Approximate values from a learned model for materials that may not exist (not first-principles results).

- YPaCo (Pnma): ML-DFT (r2SCAN) shear modulus μ 31.6 GPa
- Nb3Al2V4B14 (P6/mmm): ML-DFT (PBEsol) shear modulus μ 191 GPa
- CaGdCr2Te8 (F222): ML-r²SCAN+U shear modulus μ 15.5 GPa
- Zn2As2O7 (C2/c): ML-DFT (r2SCAN) shear modulus μ 39.5 GPa
- FeOs(NH3)6(SCN)6 (P-1): ML-r²SCAN+rVV10 shear modulus μ 8.7 GPa
- Mn2TlPd4S5 (P2/c): ML-DFT (r2SCAN) shear modulus μ 17.9 GPa
- Tm3Ir2Si3 (Cmcm): ML-DFT (r2SCAN) shear modulus μ 75 GPa
- NiMgTe4 (C2/m): ML-DFT (r2SCAN) shear modulus μ 16.6 GPa
- Zn3Ge (Pmmn): ML-DFT (r2SCAN) shear modulus μ 22.3 GPa
- As2P4Se5S10 (P-4m2): ML-DFT (r2SCAN) shear modulus μ 4.24 GPa
- SrRh2O4 (Pnma): ML-DFT (r2SCAN) shear modulus μ 90 GPa
- BaIrSr4 (Pmma): ML-DFT (r2SCAN) shear modulus μ 9.0 GPa